# Learned estimates of DFT results for possibly hypothetical materials (not calculations)

LaOs2 contact on SiGe(110) by ML-r²SCAN with HSE06 band edges (remark: this method failed a lab check) -> n-type Schottky barrier height 0.65 eV
Hg0.5Mg0.5Se0.125Te0.875/Cd0.375Zn0.625S0.0625Te0.9375 heterojunction grown on In0.375Ga0.625Sb(001) by ML-HSE06 with spin–orbit coupling (remark: this method failed a lab check) -> ΔEc (Cd0.375Zn0.625S0.0625Te0.9375 relative to Hg0.5Mg0.5Se0.125Te0.875) 0.49 eV
SiO2/HfO2 (amorphous, oxide dipole layer with Nd/Lu = 75/25) by ML-r2SCAN (remark: a learned potential made the glass; this method failed a lab check; the HfO2 is largely crystalline) -> shift in threshold voltage -0.497 V
Ni2MnPtO8 [P2/m] by ML-HSE06 -> estimated band-gap energy 0.00 eV